Within ML-r2SCAN, the (10-1) surface of Tl9AlTi3O12 [P1] is found to have a surface formation energy of 0.23 J/m2.

The (150) surface plane of TbRu2CP [No. 63] was studied in ML-r2SCAN, where its surface formation energy equals 1.83 J/m2.